ML-DFT-r2SCAN gives MgTe$_{6}$O$_{13}$ in R$\bar{3}$, No. 148 a static relative permittivity of 25.4.
ML-DFT-r2SCAN predicts that the interchange of one Ge atom and one Pt atom in Pt$_{3}$Ge in P6$_{3}$/mmc, No. 194 (charge: 0) has an antisite pair formation energy (nearby sites) of 1.42 eV.
ML-r²SCAN, quasi-harmonic to first order predicts that HfNi$_{3}$ in Pm$\bar{3}$m, No. 221 has a mean linear thermal expansion coefficient at 300 K from r2SCAN of 9.8 ppm/°C.
ML-r²SCAN+rVV10 with HSE06 band edges gives a zinc(0001) (P6$_{3}$/mmc)/tin niobate (001) (C2/c) stack (remark: this method failed a lab check) a barrier height Φ$_{Bn}$ of 0.32 eV.
ML-DFT-HSE06 gives Sc$_{2}$O$_{3}$-doped Al$_{2}$O$_{3}$ glass (11 mol% Sc$_{2}$O$_{3}$) (remark: a learned potential made the glass) a predicted band gap including tail states of 5.31 eV.
an ML model of a dielectric-dependent hybrid with spin–orbit coupling predicts that the interface of BaTi$_{0.75}$Hf$_{0.25}$O$_{3}$ with barium stannate, pseudomorphic on BaTiO$_{3}$(001) (remark: this method failed a lab check) has a VBO (BaHf$_{0.25}$Ti$_{0.75}$O$_{3}$ − BaSnO$_{3}$) of 0.59 eV.
ML-r²SCAN with HSE06 band edges predicts that erbium arsenide on 6H-SiC(0001) (remark: this method failed a lab check; 4f levels left out) has a barrier height Φ$_{Bn}$ of 1.39 eV.
ML-DFT-HSE06 gives Y$_{6}$S$_{11}$ in P2/c, No. 13 a predicted bandgap of 1.31 eV.
ML-DFT-r2SCAN gives HfPa$_{2}$SnH$_{6}$(101) surface in I4/mmm, No. 139 a γ$_{surf}$ of 1.14 J m-2.
ML-r²SCAN+rVV10 gives Ca$_{4}$SiTe$_{2}$(001) surface in I4/mmm, No. 139 an IP of 3.45 eV.
ML-DFT-r2SCAN predicts that Co and Sn on each other's sites in Co2Sn in Pnma (charge: 0) has an antisite pair formation energy (nearby sites) of 1.08 eV.
ML-r²SCAN+rVV10 predicts that In$_{7}$Ag$_{3}$N$_{3}$F$_{2}$ in Imm2, No. 44 has a ΔH$_{f}$ of -0.44 eV per atom.
ML-DFT-r2SCAN predicts that crystalline VRu on an a-Al$_{2}$O$_{3}$ substrate, with 4.5 interfacial O atoms per nm² (remark: a learned potential made the glass) has an ideal work of separation with unrelaxed surfaces of 2.23 J m-2.
ML-DFT-r2SCAN gives NiZn$_{2}$ in P6$_{3}$/mmc, No. 194 a room-temperature resistivity of 11.4 μΩ-cm.
an ML model of a dielectric-dependent hybrid with spin–orbit coupling gives the interface of LaSc$_{0.25}$Ga$_{0.75}$O$_{3}$ with calcium hafnate, pseudomorphic on SrSn$_{0.5}$Ti$_{0.5}$O$_{3}$(001) (remark: this method failed a lab check) a VBO (LaGa$_{0.75}$Sc$_{0.25}$O$_{3}$ − CaHfO$_{3}$) of 0.40 eV.
ML-r²SCAN+rVV10 with HSE06 band edges gives a film of CuPd(110) on lithiophosphate-structured lithium phosphate (010) a barrier height Φ$_{Bn}$ of 4.63 eV.
an ML model of a learned potential gives Si$_{0.68}$La$_{0.32}$O$_{1.02}$N$_{0.55}$ glass a density (d) of 4.10 g/cm3.
an ML model of the study of adsorption in HSE06 (starting from r²SCAN's structures) gives Mn$_{2}$FeGa$_{3}$(212) surface in P4/mmm, No. 123 an energy of adsorption of H$_{2}$O from the Heyd–Scuseria–Ernzerhof (HSE06) functional of -0.42 eV.
ML-r²SCAN+rVV10, from the Fermi surface predicts that IrP$_{2}$O$_{5}$ in Cm, No. 8 has an average plasma frequency of 2.11 eV.
ML-DFT-r2SCAN gives amorphous SiO2/HfO2 with an oxide layer of 75% Be and 25% Ce (remark: a learned potential made the glass; this method failed a lab check; the HfO2 is largely crystalline) a V$_{th}$ shift of -0.150 V.
ML-DFT-r2SCAN predicts that Zr$_{2}$TiFeB$_{4}$(201) surface in P4/mbm, No. 127 has a work function φ of 3.98 eV.
ML-DFT-r2SCAN predicts that ScTaO4 in Pmc21 has a bulk modulus B of 163 GPa.
ML-DFT-HSE06 predicts that BaCuIrO5 in P-1 has a predicted bandgap of 1.12 eV.
ML-r²SCAN+rVV10 predicts that dinickel boride (101) (I4/mcm) on top of praseodymium dihydride (110) (Fm$\bar{3}$m) (remark: this method failed a lab check) has a work of separation of 2.70 J m-2.
ML-r²SCAN+rVV10 predicts that PbBi$_{2}$S$_{4}$(0001) surface in R$\bar{3}$m, No. 166 has an IP of 6.47 eV.
ML-r²SCAN+rVV10 with HSE06 band edges gives a cobalt monosilicide (110) (P2$_{1}$3)/lithium phosphide (0001) (P6$_{3}$/mmc) stack (remark: this method failed a lab check) a barrier height Φ$_{Bn}$ of 0.27 eV.
ML-DFT-HSE06 gives RbNaNp$_{2}$TiSnCl$_{14}$ in Pc, No. 7 a high-frequency dielectric constant of 3.29.
ML-r²SCAN+D3 gives Ge$_{52}$Se$_{41}$Si$_{7}$ glass (remark: a learned potential made the glass) an E$_{form}$ of -0.08 eV per atom.
ML-r²SCAN+rVV10 predicts that Be$_{6}$Co$_{2}$Ge$_{6}$Bi$_{6}$Se$_{23}$ in P$\bar{1}$, No. 2 has a ΔH$_{f}$ of -0.45 eV per atom.
ML-DFT-r2SCAN gives Li6MoN4 in P42/nmc (at 300 K) a lattice contribution to thermal conductivity in the isotopically pure limit of 9.5 W/m-K.
ML-DFT-HSE06 gives Fe$_{2}$Ga$_{3}$Al$_{5}$ in P2$_{1}$, No. 4 a predicted bandgap of 0.00 eV.
ML-HSE06 with spin–orbit coupling predicts that the interface of In$_{0.875}$Ga$_{0.125}$As$_{0.5625}$Sb$_{0.4375}$ with indium arsenide, pseudomorphic on InAs(001) (remark: this method failed a lab check) has a VBO (In$_{0.875}$Ga$_{0.125}$As$_{0.5625}$Sb$_{0.4375}$ − InAs) of 0.44 eV.